These calculated values have been blurred a little, so none is exact

| Formula | Space group | Case | Method | Remark | Result |
|---|---|---|---|---|---|
| monoclinic hafnium oxide | P21/c, #14 | (Ca_Hf–Ca_Hf) defect complex | approximate HSE06 | the host may rearrange around Ca_Hf–Ca_Hf(-2); the host may rearrange around Ca_Hf(0) | binding energy of the complex ((Ca_Hf–Ca_Hf)′′ formed from Ca_Hf′′ + Ca_Hf^{×}, energy cost of separating the pair) 1.01 eV |
| gallium nitride | - | (Mg_Ga–In_Ga) defect complex | approximate HSE06 | - | binding energy of the complex (Fermi level in the middle of the gap, energy cost of separating the pair) 0.46 eV |